ML-r2SCAN+rVV10 predicts that amorphous Se-Sb (47 at.% Sb, balance Se) (remark: a learned potential made the glass) has an E_form of -0.13 eV/atom.
ML-r2SCAN+rVV10 predicts that amorphous Si-B-O (cation ratio Si:B = 93:7) (remark: a learned potential made the glass) has an E_form of -2.94 eV/atom.
ML-r2SCAN+rVV10 gives amorphous titanium zirconium aluminum oxide (Ti0.42Zr0.35Al0.23O1.885) (remark: a learned potential made the glass) an E_form of -3.42 eV/atom.
ML-r2SCAN+rVV10 gives amorphous S-Te-Ti (32 at.% Te and 17 at.% Ti, balance S) (remark: a learned potential made the glass) an E_form of -0.49 eV/atom.
ML-r2SCAN+rVV10 gives amorphous Al48La26Sr26 oxide (remark: a learned potential made the glass) an E_form of -3.38 eV/atom.
ML-r2SCAN+rVV10 gives amorphous Hf-Ga-O (cation ratio Hf:Ga = 83:17) (remark: a learned potential made the glass) an E_form of -3.48 eV/atom.
ML-r2SCAN+rVV10 predicts that amorphous Lu90Hf10 oxynitride with 8% N (remark: a learned potential made the glass) has an E_form of -3.54 eV/atom.
ML-r2SCAN+rVV10 gives amorphous Si8Te41As51 (remark: a learned potential made the glass) an E_form of 0.08 eV/atom.